ML-r2SCAN with HSE06 band edges predicts that P on Si's site in Al2SiO5 in Pnma (in the growth that favours it most) (remark: further charges may be stable) has a midgap formation energy of 0.42 eV.
ML-r2SCAN gives AgNO3 in #61 a valence-band hole effective mass of 4.3 m₀.
ML-r2SCAN with hybrid band edges gives Ge0.9Ca0.1O1.9 in contact with Si (remark: a learned potential made the glass; this method failed a lab check) a conduction band offset (Ge0.9Ca0.1O1.9 relative to Si) of 0.53 eV.
ML-r2SCAN gives Au3Pd3Zr5Y5 in #38 a heat of formation of -0.61 eV per atom.
ML-r2SCAN predicts that iron in copper at 800 K has a Gibbs free energy of grain boundary segregation of -0.14 eV.
ML-r2SCAN+rVV10 gives SiIn2CS2 in #115 a heat of formation of -0.33 eV per atom.
ML-r2SCAN predicts that Au3Cr in #123 has an electron-phonon resistivity at 300 K of 11.0 μΩ-cm.
ML-r2SCAN+rVV10 with HSE06 band edges predicts that scheelite ZrGeO4 (001)/rhombohedral KLuS2 (0001) has an E_v(ZrGeO4) - E_v(KLuS2) of -4.91 eV.
ML-r2SCAN gives CaAgF4 in I4/mcm (at 300 K) an isotopically pure lattice thermal conductivity of 4.1 W m⁻¹ K⁻¹.
ML-r2SCAN+rVV10 predicts that Bi2Te3 monolayer supported on TiS2 has an unrelaxed interfacial cleavage energy of 0.26 J/m^2.
ML-r2SCAN predicts that Sc2VCu in P4/mmm has a heat of formation of -0.08 eV per atom.
ML-r2SCAN predicts that In2CaO4 in #62 has an ε_s of 17.4.
ML-r2SCAN+rVV10 gives Ga2GeS4 in Cccm an average electron effective mass of 0.56 m₀.
ML-r2SCAN+U and HSE06 predicts that RbFeF4·2H2O in #15 has an ε_s of 6.8.
ML-HSE06 + spin-orbit coupling gives the In0.625Al0.0625Ga0.3125As/InxAl1−xAs (x = 0.5) interface (substrate: In0.625Al0.375As(001)) (remark: this method failed a lab check) an E_v(In0.625Al0.0625Ga0.3125As) - E_v(In0.5Al0.5As) of 0.23 eV.
ML-r2SCAN predicts that Te3SO12 in #156 has an elastic shear modulus of 53 GPa.